Machine-learning estimates, not calculations

Calculations on the O$_\text{i}$–K$_\text{i}$ center in quartz (SiO$_2$) [P3$_2$21, no. 154] with ML-estimated HSE06 yield a binding energy (positive if they attract) (Fermi level at the conduction band's bottom) of 0.6 eV.
With surrogate HSE06, we obtain for the W$_\text{Hf}$–Si$_\text{Hf}$ center in ferroelectric orthorhombic HfO$_2$ a binding energy (positive if they attract) (Fermi level at the host's own trapped hole's level) of 0.35 eV.